Surrogate-model predictions (not simulated directly)

| Crystal | Symmetry | Functional | Interband ε2 (1.25 eV) |
|---|---|---|---|
| ScTa$_6$InAu$_4$ | Pm-3, cubic | ML-r2SCAN meta-GGA | 34.7 |
| YCuVN | Ibam | ML-r2SCAN meta-GGA | 24.5 |